Rough figures, taken from calculations and perturbed at random.

Here the VBO (film relative to the substrate) for Immm CsS(101) on R-3m NaInSe2(10-11) is given by approximate r²SCAN+rVV10 with HSE06 band edges as about 0.78 eV.
As for substitutional Si on the La site neighboring the O vacancy in hexagonal La2O3, the metastable (0/1+) CTL below the CBM with approximate DFT-HSE06 comes out at about 0.74 eV.
Q: What is the approximate DFT-HSE06 interfacial segregation energy (Ge bulk reference) for the O interstitial at the interface between Ge and the Si(111) substrate (areal density 1.95 × 10¹⁴ cm⁻²)? A: about -1.42 eV.
We report the approximate DFT-r2SCAN lowest energy found at a separation of 4.34 Å relative to the nearest-neighbor pair (charge state +2) for substitutional Ga on the In site neighboring the O vacancy in bixbyite In2O3 as about 0.63 eV.
Density functional theory with approximate DFT-HSE06 puts the substitutional impurity energy in the bulk of the silicon, referenced to the principal interfacial site for Zn in place of Ge or Si at the interface of Ge on Si(111) (1.95×10¹⁴ per cm²) at 0.92 eV.
